Task: estimate the ML-r2SCAN meta-GGA result for Sr2SeO (space group R-3m).
Answer: strongest infrared line 237 cm-1

Q: What does ML-r2SCAN+rVV10 and r2SCAN give for rubidium tetraphenylborate (space group P-1)?
A: The strongest infrared line is 1231 cm-1.

Q: What does ML-r2SCAN and HSE06 give for rubidium bismuth molybdate (space group P2/c)?
A: The strongest infrared line is 668 cm-1.

Q: What does ML-r2SCAN+rVV10 and r2SCAN give for the potassium scandium zirconium selenide K3Sc3ZrSe8 (space group R-3m)?
A: The strongest infrared line is 175 cm-1.

Task: estimate the ML-r2SCAN meta-GGA result for the barium strontium zinc phosphide Ba3SrZn8P8 (space group P63mc).
Answer: strongest infrared line 220 cm-1

Task: estimate the ML-r2SCAN and HSE06 result for WCu(SeO3)2 (space group C2/c).
Answer: strongest infrared line 629 cm-1

Task: estimate the ML-r2SCAN meta-GGA result for La3AuGeS7 (space group P63).
Answer: strongest infrared line 231 cm-1

Task: estimate the ML-r2SCAN meta-GGA result for the barium calcium fluoride Ba2CaF6 (space group Immm).
Answer: strongest infrared line 194 cm-1

Task: estimate the ML-r2SCAN+rVV10 and r2SCAN result for CsRb3FeNi3P4S16 (space group P-1).
Answer: strongest infrared line 583 cm-1

Task: estimate the ML-r2SCAN meta-GGA result for the lithium sodium molybdenum oxide Li3NaMo2O8 (space group P-3m1).
Answer: strongest infrared line 825 cm-1

Q: What does ML-r2SCAN meta-GGA give for the rubidium copper thorium sulfide RbCuThS3 (space group Cmcm)?
A: The strongest infrared line is 182 cm-1.

Task: estimate the ML-r2SCAN meta-GGA result for BaTaPO6 (space group P-31c).
Answer: strongest infrared line 580 cm-1

Q: What does ML-r2SCAN+rVV10 and r2SCAN give for InSb3S6 (space group P21/m)?
A: The strongest infrared line is 152 cm-1.

Task: estimate the ML-r2SCAN meta-GGA result for the calcium niobium oxide Ca3Nb2O8 (space group Cmce).
Answer: strongest infrared line 715 cm-1

Q: What does ML-r2SCAN meta-GGA give for the iron scandium oxide Fe11Sc5O24 (space group C2)?
A: The strongest infrared line is 375 cm-1.

Q: What does ML-r2SCAN meta-GGA give for strontium metaniobate (space group C2221)?
A: The strongest infrared line is 296 cm-1.

Q: What does ML-r2SCAN meta-GGA give for NdHo2AlCl2O5 (space group R3m)?
A: The strongest infrared line is 429 cm-1.

Task: estimate the ML-r2SCAN and HSE06 result for CuHPS4 (space group R-3).
Answer: strongest infrared line 1189 cm-1

Task: estimate the ML-r2SCAN+rVV10 and r2SCAN result for the lithium mercury phosphide Li4HgP2 (space group R-3m).
Answer: strongest infrared line 346 cm-1

Q: What does ML-r2SCAN meta-GGA give for gallium monoxide (space group R3m)?
A: The strongest infrared line is 455 cm-1.

Task: estimate the ML-r2SCAN+rVV10 and r2SCAN result for SnAs4Se8 (space group F-43m).
Answer: strongest infrared line 138 cm-1

Task: estimate the ML-r2SCAN+rVV10 and r2SCAN result for K2Ba9Se3S18 (space group P-3m1).
Answer: strongest infrared line 207 cm-1

Q: What does ML-r2SCAN meta-GGA give for NdBi2O4Br (space group P4/mmm)?
A: The strongest infrared line is 256 cm-1.

Q: What does ML-r2SCAN meta-GGA give for Sc7Ti6InO24 (space group P-1)?
A: The strongest infrared line is 288 cm-1.